Estimates for ideal, clean interfaces

[ML-predicted r²SCAN+rVV10] NiAl(110)/Si(100) interface (remark: this method failed a lab check: work of separation): work of separation = 2.61 J/m²
[ML-predicted r²SCAN+rVV10] FePt(100)/Nb2O5(100) interface (remark: this method failed a lab check: work of separation): work of separation = 1.74 J/m²
[ML-predicted r²SCAN+rVV10] AlB2-type YSi2(10-11)/Ag(110) interface: work of separation = 1.59 J/m²
[ML-predicted r²SCAN+rVV10] I4/mcm Fe2B(211) on Im-3m Nb(110): work of separation = 4.96 J/m²
[ML-predicted r²SCAN+rVV10] Pt(100)/LaSn3(111) interface: work of separation = 3.75 J/m²
[ML-predicted r²SCAN+rVV10] P63/mmc Ti2GaN(0001) on P42/mnm CoGa3(001): work of separation = 4.06 J/m²
[ML-predicted r²SCAN+rVV10] InBi(001)/HfN(100) interface: work of separation = 1.14 J/m²
[ML-predicted r²SCAN+rVV10] monoclinic Ga2O3(100)/RuSi(100) interface: work of separation = 0.91 J/m²